Surrogate-model predictions

At the ML-estimated HSE06 level, a pair made of titanium at the hafnium position and barium at the zirconium position in ordered Hf₀.₅Zr₀.₅O₂ [No. 7] (chemically ordered alloy) (remark: shallow levels aren't counted) shows a (1+/0) CTL above the VBM of 0.71 eV.
At the ML-estimated HSE06 level, a pair made of rhenium at the molybdenum position and rhenium at the molybdenum position in molybdenite (MoS₂) [No. 194] (remark: shallow levels aren't counted) shows a (2+/1+) CTL above the VBM of 0.43 eV.
According to estimated HSE06, a pair made of a lithium interstitial and antimony at the gallium position in monoclinic Ga₂O₃ (remark: shallow levels aren't counted) has a (3+/1+) CTL above the VBM of 2.97 eV.
According to ML-estimated HSE06, Sn on B's site next to Ti on B's site in cubic BAs [F-43m] (remark: shallow levels aren't counted) has a (1+/0) CTL above the VBM of 1.78 eV.
According to ML-estimated HSE06, a pair made of nitrogen at the fluorine position and carbon at the fluorine position in CaF₂ [No. 225] (remark: shallow levels aren't counted) has a (1−/2−) CTL above the VBM of 7 eV.
According to surrogate HSE06, a pair made of a nickel interstitial and scandium at the zirconium position in baddeleyite (ZrO₂) (remark: shallow levels aren't counted) has a (3+/2+) CTL above the VBM of 0.18 eV.
At the ML-predicted HSE06 level, N on Ga's site next to interstitial K in wurtzite GaN [P63mc] (remark: shallow levels aren't counted) shows a (3+/2+) CTL above the VBM of 0.11 eV.
At the ML-predicted HSE06 level, Sb on C's site next to Si on C's site in C [Fd-3m] (remark: shallow levels aren't counted) shows a (2+/1+) CTL above the VBM of 0.03 eV.
According to estimated HSE06, a pair made of a potassium interstitial and carbon at the oxygen position in α-Al₂O₃ [No. 167] (remark: shallow levels aren't counted) has a (5+/4+) CTL above the VBM of 1.19 eV.
At the estimated HSE06 level, a pair made of barium at the hafnium position and arsenic at the oxygen position in baddeleyite-type HfO₂ (remark: shallow levels aren't counted) shows a (3+/1+) CTL above the VBM of 2.32 eV.
At the ML-predicted HSE06 level, a pair made of a nitrogen interstitial and a substitutional antimony dopant in Ge (remark: shallow levels aren't counted) shows a (2+/1+) CTL above the VBM of 0.01 eV.
At the ML-estimated HSE06 level, a pair made of a copper interstitial and carbon at the oxygen position in MgO (remark: shallow levels aren't counted) shows a (3+/2+) CTL above the VBM of 1.45 eV.
At the estimated HSE06 level, a pair made of an oxygen vacancy and carbon at the oxygen position in rutile (TiO₂) (remark: shallow levels aren't counted) shows a (8+/6+) CTL above the VBM of 1.88 eV.
According to estimated HSE06, F on Si's site next to interstitial Na in zinc-blende SiGe [F-43m] (an ordered alloy) (remark: shallow levels aren't counted) has a (1−/2−) CTL above the VBM of 1.09 eV.
At the ML-predicted HSE06 level, Zn on Al's site next to Zn on Al's site in wurtzite AlN [P63mc] (remark: shallow levels aren't counted) shows a (0/1−) CTL above the VBM of 0.81 eV.
According to estimated HSE06, Cl on C's site next to interstitial Si in 4H-SiC [P63mc] (remark: shallow levels aren't counted) has a (3+/1+) CTL above the VBM of 0.43 eV.
According to surrogate HSE06, a pair made of a chlorine interstitial and silicon at the nitrogen position in zinc blende BN (remark: shallow levels aren't counted) has a (0/2−) CTL above the VBM of 5.09 eV.
At the estimated HSE06 level, a pair made of selenium at the oxygen position and nickel at the germanium position in argutite (GeO₂) (remark: shallow levels aren't counted) shows a (0/1−) CTL above the VBM of 1.92 eV.
At the ML-predicted HSE06 level, a pair made of a sodium interstitial and magnesium at the silicon position in alpha-quartz SiO₂ [No. 154] (remark: shallow levels aren't counted) shows a (2+/1+) CTL above the VBM of 0.28 eV.
According to ML-estimated HSE06, a pair made of yttrium at the silicon position and antimony at the silicon position in β-Si₃N₄ [No. 176] (remark: shallow levels aren't counted) has a (1+/0) CTL above the VBM of 0.48 eV.
At the ML-predicted HSE06 level, a pair made of a phosphorus vacancy and tin at the gallium position in GaP (remark: shallow levels aren't counted) shows a (2+/0) CTL above the VBM of 0.83 eV.
According to ML-estimated HSE06, a pair made of an oxygen vacancy and silver at the yttrium position in cubic Y₂O₃ (remark: shallow levels aren't counted) has a (1−/2−) CTL above the VBM of 4.61 eV.
At the ML-predicted HSE06 level, a pair made of molybdenum at the aluminum position and beryllium at the lanthanum position in rhombohedral LaAlO₃ [No. 167] (remark: shallow levels aren't counted) shows a (2+/1+) CTL above the VBM of 2.58 eV.
At the ML-HSE06 level, Mn on Sn's site next to P on O's site in rutile SnO2 [P42/mnm] (remark: shallow levels aren't counted) shows a (5+/4+) CTL above the VBM of 0.78 eV.
At the ML-estimated HSE06 level, a pair made of a nitrogen interstitial and a lattice vacancy in Si (remark: shallow levels aren't counted) shows a (0/1−) CTL above the VBM of 0.78 eV.
According to estimated HSE06, Y on Sn's site next to interstitial vanadium (V, which isn't a vacancy) in α-SnO [P4/nmm] (remark: shallow levels aren't counted) has a (4+/3+) CTL above the VBM of 0.13 eV.
At the surrogate HSE06 level, a pair made of potassium at the gallium position and hafnium at the indium position in InGaZnO₄ [No. 10] (chemically ordered alloy) (remark: shallow levels aren't counted) shows a (0/1−) CTL above the VBM of 1.02 eV.
According to estimated HSE06, a pair made of an oxygen interstitial and nickel at the tungsten position in tungstenite (WS₂) [No. 194] (remark: shallow levels aren't counted) has a (1−/2−) CTL above the VBM of 1.12 eV.
According to ML-estimated HSE06, N on As's site next to interstitial Fe in zinc-blende GaAs [F-43m] (remark: shallow levels aren't counted) has a (1+/0) CTL above the VBM of 0.72 eV.